Estimates, from a fitted model

Columns: ML-estimated static dielectric constant; ML-estimated incompressibility [GPa]; ML-estimated melting point [kelvin]; ML-estimated ΔH_f [eV/at.]
Na3ErP2O8 | 8.6 70 1479 -2.9
Ba4NdTa3Cr2O19 | 17.6 87 1752 -3.0
GeSeO4 | 7.9 36.4 890 -1.4
Zn2K2Ge2O7 | 7.6 57 1292 -2.0
NdIO4 | 12.8 79 1363 -1.9
Mg0.9Ba0.1Te | 8.8 36.2 1397 -1.2
Sm3BTe3O3 | 16.8 56 1626 -2.5
Cu0.8V0.2IF | 8.5 24.7 748 -1.2